Surrogate-model predictions

P21/c Pd7Se2 (100) on top of R-3m NaRhO2 (0001) by ML-r²SCAN+rVV10 (remark: this method failed a lab check: work of separation) => work per unit area to separate the interface into two free surfaces 1.1 J m⁻²
P63/mmc titanium (0001) on top of P63/mmc nickel antimonide (10-10) by ML-r²SCAN+rVV10 => work per unit area to separate the interface into two free surfaces 3.2 J m⁻²
gallium (010)/vanadium monoboride (101) stack by ML-r²SCAN+rVV10 (remark: this method has passed no lab check, and failed one on pairs that react) => reversible work per unit area to separate the interface into two free surfaces 2.9 J m⁻²
Cu3Au (111)/thorium dioxide (110) stack by ML-r²SCAN+rVV10 (remark: this method failed a lab check: a work of adhesion's change between two substrates) => reversible work per unit area to separate the interface into two free surfaces 1 J m⁻²
C2/c Ta6S (100) on top of F-43m boron nitride (110) by ML-r²SCAN+rVV10 (remark: this method failed a lab check: work of separation) => work per unit area to separate the interface into two free surfaces 2.2 J m⁻²
Pnma nickel germanide (011) on top of R3m potassium bromate (11-20) by ML-r²SCAN+rVV10 (remark: this method failed a lab check: work of separation) => work per unit area to separate the interface into two free surfaces 1 J m⁻²
I-4 Cu2ZnGeTe4 (100) on top of F-43m cadmium selenide (100) by ML-r²SCAN+rVV10 => work per unit area to separate the interface into two free surfaces 1.5 J m⁻²
Cmcm zirconium digermanide (021) on top of F-43m boron arsenide (110) by ML-r²SCAN+rVV10 (remark: this method failed a lab check: work of separation) => work per unit area to separate the interface into two free surfaces 1.4 J m⁻²
I4/mmm Gd2BiO2 (001) on top of Pnnm iron diarsenide (101) by ML-r²SCAN+rVV10 (remark: this method failed a lab check: work of separation) => work per unit area to separate the interface into two free surfaces 2.6 J m⁻²
gallium (010)/Si-terminated lanthanum oxyorthosilicate (010) stack by ML-r²SCAN+rVV10 (remark: this method failed a lab check: a work of adhesion's change between two substrates) => reversible work per unit area to separate the interface into two free surfaces 0.8 J m⁻²
zinc (0001)/pentamolybdenum trisilicide (101) stack by ML-r²SCAN+rVV10 (remark: this method has passed no lab check, and failed one on pairs that react) => reversible work per unit area to separate the interface into two free surfaces 2.8 J m⁻²
P-4m2 AlGaAs2(100) [zincblende (110)] on P-4m2 InGaAs2(100) [zincblende (110)] by ML-r²SCAN+rVV10 => work per unit area to separate the interface into two free surfaces 1.7 J m⁻²
R-3m diyttrium carbide (10-14) on top of P-1 HZO (001) [baddeleyite (001)] by ML-r²SCAN+rVV10 (remark: this method failed a lab check: work of separation) => work per unit area to separate the interface into two free surfaces 2.6 J m⁻²
Cmcm FeAl6 (001) on top of Fm-3m silver (111) by ML-r²SCAN+rVV10 => work per unit area to separate the interface into two free surfaces 2.2 J m⁻²
CuZn(110) on In2O3(0001) (corundum structure) by ML-r²SCAN+rVV10 (remark: this method failed a lab check: a work of adhesion's change between two substrates) => reversible work per unit area to separate the interface into two free surfaces 1.6 J m⁻²
Pnnm ruthenium diarsenide (010) on top of R-3m Ba3Nb2O8 (0001) by ML-r²SCAN+rVV10 => work per unit area to separate the interface into two free surfaces 0.4 J m⁻²
Pnma palladium monogermanide (101) on top of P21/c calcium titanium silicate (100) by ML-r²SCAN+rVV10 (remark: this method failed a lab check: work of separation) => work per unit area to separate the interface into two free surfaces 0.8 J m⁻²
Fd-3m PrMg2 (100) on top of I4/mcm Ba3TiS5 (001) by ML-r²SCAN+rVV10 (remark: this method failed a lab check: work of separation) => work per unit area to separate the interface into two free surfaces 1 J m⁻²
P63/mmc MnAs(10-10) on Pnma PtGe(001) by ML-r²SCAN+rVV10 => work per unit area to separate the interface into two free surfaces 2.1 J m⁻²
P4132 Mo3Al2C (100) on top of Im-3m tungsten (100) by ML-r²SCAN+rVV10 => work per unit area to separate the interface into two free surfaces 6.5 J m⁻²
Fm-3m rubidium sulfide (111) on top of I4/mmm Sr3Ti2O7 (001) by ML-r²SCAN+rVV10 => work per unit area to separate the interface into two free surfaces 0.3 J m⁻²
P63/mmc ruthenium (0001) on top of I4/mmm Sr3Ti2O7 (001) by ML-r²SCAN+rVV10 (remark: this method failed a lab check: work of separation) => work per unit area to separate the interface into two free surfaces 1 J m⁻²
Pa-3 PdSb2(100) on Pm-3m FeRh(100) by ML-r²SCAN+rVV10 => work per unit area to separate the interface into two free surfaces 2.7 J m⁻²
CuZn (110)/lithium phosphate (010) stack by ML-r²SCAN+rVV10 (remark: this method failed a lab check: a work of adhesion's change between two substrates) => reversible work per unit area to separate the interface into two free surfaces 0.6 J m⁻²
Cmcm zirconium monosilicide (111) on top of F-43m silicon carbide (110) by ML-r²SCAN+rVV10 (remark: this method failed a lab check: work of separation) => work per unit area to separate the interface into two free surfaces 2.6 J m⁻²
P63/mmc Dy(10-11) on F-43m BN(110) by ML-r²SCAN+rVV10 (remark: this method failed a lab check: work of separation) => work per unit area to separate the interface into two free surfaces 2.4 J m⁻²
I41/amd dimolybdenum nitride (001) on top of Pnma LaAsTe (101) by ML-r²SCAN+rVV10 (remark: this method failed a lab check: work of separation) => work per unit area to separate the interface into two free surfaces 1.5 J m⁻²
Im-3m sodium (110) on top of P63/mmc niobium diselenide (0001) by ML-r²SCAN+rVV10 => work per unit area to separate the interface into two free surfaces 1.5 J m⁻²
P63/mmc chromium aluminum carbide (10-10) on top of Pm-3m scandium trialuminide (110) by ML-r²SCAN+rVV10 => work per unit area to separate the interface into two free surfaces 2.4 J m⁻²
P6322 barium aluminate (0001) on top of I4/mmm Cs2HgO2 (001) by ML-r²SCAN+rVV10 => work per unit area to separate the interface into two free surfaces 1.1 J m⁻²
I-42d cadmium tin arsenide (100) on top of I-42d copper aluminum ditelluride (001) by ML-r²SCAN+rVV10 => work per unit area to separate the interface into two free surfaces 1.5 J m⁻²
Fd-3m ZrW2(110) on Pm-3m HoHg(110) by ML-r²SCAN+rVV10 => work per unit area to separate the interface into two free surfaces 3.4 J m⁻²